Estimated by a model fitted to DFT

ML-estimated HSE06 hybrid DFT run on beta-Ga2O3 (space group C2/m), B on Ga's site next to Te on O's site finished: binding energy of the complex (energy cost of separating the pair) for B_Ga⁰ + Te_O⁰ -> (B_Ga–Te_O)⁰ = 1.05 eV
ML-HSE06 hybrid DFT run on hexagonal BN, C substitutional on N complexed with a La substitutional on B finished: binding energy of the complex (energy cost of separating the pair) for C_N¹⁻ + La_B⁰ -> (C_N–La_B)¹⁻ = 0.24 eV
estimated HSE06 hybrid DFT run on ferroelectric orthorhombic HfO₂, Lu substitutional on Hf complexed with a vacancy on the Hf sublattice finished: binding energy of the complex (energy cost of separating the pair) for neutral defects = 0.83 eV
surrogate HSE06 hybrid DFT run on zinc-blende GaAs (space group F-43m), Ba on Ga's site next to P on As's site finished: binding energy of the complex (energy cost of separating the pair) for Ba_Ga⁰ + P_As⁰ -> (Ba_Ga–P_As)⁰ = 0.35 eV